Values estimated by a neural network for possibly hypothetical materials (not calculations):

| Compound | Space group | System | Theory | IP [eV] |
|---|---|---|---|---|
| (100) Ta₁₂SeO₃₃ surface | C2 | - | ML-r²SCAN+rVV10 | 7.14 |
| (102) FeCuCa₂O₃Se surface | P4/nmm | - | ML-r2SCAN | 3.44 |
| (100) InHgAgTe₃ surface | C222₁ | - | ML-r2SCAN | 5.25 |
| Ga2Se3 | P21/m | (10-1) surface | ML-r²SCAN+rVV10 | 5.86 |